Calculated results with some random noise added

At the approximate HSE06 level, the Ge_Si-V_Si complex in 4H-SiC (remark: Ge_Si–v_Si(+1) can rearrange into a lower defect; Ge_Si–v_Si(0) can rearrange into a lower defect; Ge_Si–v_Si can rearrange into a lower defect; at or just beyond a band edge in HSE06) shows a transition level for +1/0 relative to the VBM of 0.02 eV.
According to approximate HSE06, a vacancy on the O sublattice and substitutional Zr on the La site side by side in hexagonal La2O3 (P-3m1) has a thermodynamic +3/+2 level above the valence band of 4.02 eV.
According to approximate HSE06, the first-neighbour pair formed by Ca occupying one Hf site and a vacancy left by a missing O atom in monoclinic HfO2 (P21/c) has a transition level for 0/-1 relative to the VBM of 4.22 eV.
At the approximate HSE06 level, N on O's site next to a vacancy of O in crystalline InGaZnO4, with Ga and Zn ordered in rows (remark: N_O–v_O(+6) may not be converged; the host may rearrange around N_O–v_O(+4); N_O–v_O(+4) may not be converged) shows a +6/+4 level relative to the VBM of 0.43 eV.
At the approximate HSE06 level, the nearest-neighbour configuration of Al occupying one C site and one O atom in place of a host C atom in cubic diamond (C) shows a E(-1/-2) − E_VBM of 4.34 eV.
At the approximate HSE06 level, P in place of one Si atom next to the Si vacancy in beta-Si3N4 (remark: P_Si–v_Si(-5) may not be converged; P_Si–v_Si can rearrange into a lower defect) shows a ε(-3/-5) − E_V of 5.76 eV.
At the approximate HSE06 level, a La_Zr substitution in HfZrO4 (Pc) (an ordered alloy) (remark: the host may rearrange around La_Zr(+1); the host may rearrange around La_Zr(+2)) shows a location of ε(+2/+1) above the valence band edge of 0.45 eV.
At the approximate HSE06 level, La on Zr's site next to La on Zr's site in zircon (ZrSiO4) shows a thermodynamic charge transition level (0/-1) from the valence band of 0.42 eV.
At the approximate HSE06 level, the Y_Zr substitutional defect and Ti substituting for Zr side by side in monoclinic ZrO2 shows a transition level above valence band (0/-1) of 0.64 eV.
At the approximate HSE06 level, an empty P lattice site as a nearest neighbour of Zn on the Ga sublattice in zinc-blende GaP (F-43m) shows a transition level above valence band (+2/0) of 0.5 eV.
At the approximate HSE06 level, Al on Si's site next to Pt on Si's site in silicon shows a transition level above valence band (+1/0) of 0.88 eV.
At the approximate HSE06 level, hafnium at an aluminum site next to substitutional hafnium on the aluminum sublattice in w-AlN shows a transition level above valence band (+1/0) of 4.42 eV.
At the approximate HSE06 level, substitutional fluorine on the oxygen sublattice in Si2N2O (Cmc21) shows a +1/-1 ionization level above the VBM of 4.09 eV.
At the approximate HSE06 level, the nearest-neighbour pair of In on the Ga sublattice and substitutional Ca on the Ga site in wurtzite GaN shows a 0/-1 ionization level above the VBM of 0.1 eV.
At the approximate HSE06 level, the 1NN complex of the Ti-on-Mo substitution with a vacancy on the Mo sublattice in 2H-MoS2 shows a transition level above valence band (0/-1) of -0.2 eV.
At the approximate HSE06 level, the 1NN complex of H at an interstitial site with a vacancy on the Sc sublattice in C-type Sc2O3 (remark: the host may rearrange around v_Sc–H_i(+2); the host may rearrange around v_Sc–H_i(+1)) shows a thermodynamic +2/+1 level above the valence band of 0.81 eV.